Estimates, from a fitted model

For each compound: ML-estimated melting point [kelvin]; ML-estimated bulk modulus [GPa]; ML-estimated θ_D [K]
Yb(InS2)3: 1361 67 250
Ba3EuRhO6: 1931 105 300
Al3CoGe: 1199 108 450
Cs3YbCl6: 1048 16.7 150
Cs11Tb3Hg2Br24: 911 13.7 110
Cs3PrBr6 (#225): 1047 13.1 110
CBr: 574 12.1 170
Na16Ce2Au2Se2O19: 1096 57 360
Rb3ZnBr5: 785 12.3 130
Yb4P6S21: 1058 26.8 220
O2Cl: 222 10.0 190
Rb3BiCl6: 818 14.0 150
Si8ErCo2: 1480 137 560
Rb3PS4: 988 18.0 170
Gd0.95Y1.05O3: 2489 144 440
Mg2Al3Br13: 488 10.8 140
Si3Au5: 953 131 200
EuB2Se4: 1092 37.4 220
BiSeCl (#62): 799 30.0 150
ScPt5: 2033 217 280
SeF4: 250 10.8 180
EuTiS3: 1516 67 300
MgCl: 910 33.6 340
Nb3Ga11O24: 1753 148 500